Wherever a method is named below, the value is a machine-learned estimate of what it would give, not a calculation or measurement. Some random noise has been added.

Checked the ML-predicted HSE06 complex binding energy (sum of the two neutral formation energies minus that of the neutral pair) for Ba on the B sublattice and an interstitial Ta atom on neighbouring sites in bulk hexagonal BN and got about 6.0 eV.
With ML-predicted r2SCAN, the interfacial dopant segregation energy for an extra Na atom between lattice sites at the interface that Si(001) forms with HfGe (FeB type) (remark: an idealized interface) is about -2.6 eV.
The entry for the Ge vacancy next to one Pt atom in an interstitial position in SiGe, ordered as zinc blende (the real alloy is random) (remark: all defects neutral) records the ML-predicted HSE06 pair binding energy as about 3.90 eV.
With ML-predicted r2SCAN, the work of separation after relaxation for B-ended aluminium diboride-type TiB2(0001) covered first with Cl at a coverage of 0.56 ML and then with Os(0001) (remark: not checked against measurements) is about 0.14 J/m2.
For reference, the ML-predicted HSE06 defect-pair binding energy for substitutional N on the S site directly beside an extra S atom on the monolayer in monolayer MoS2 (remark: all defects neutral) is 1.45 eV.
